Estimated by a model fitted to DFT

Calculations on Ga on Al's site next to N on O's site in θ-Al2O3 with ML-estimated HSE06 (remark: shallow levels aren't counted) yield a thermodynamic charge transition level (0/-1) from the valence band of 2.53 eV.
With surrogate HSE06, we obtain for an iron interstitial beside a lanthanum atom occupying a hafnium site in monoclinic HfO2 a neutral-state association energy of 3.42 eV.
Calculations on Nb(i) [-1] in SiC (4H) with surrogate r2SCAN yield an energy barrier for diffusion (excluding formation) of 2.37 eV.
With ML-predicted HSE06, we obtain for the In_Zr-Ti_Zr pair in monoclinic ZrO2 in P21/c (remark: shallow levels aren't counted) a location of ε(-1/-2) above the valence band edge of 3.98 eV.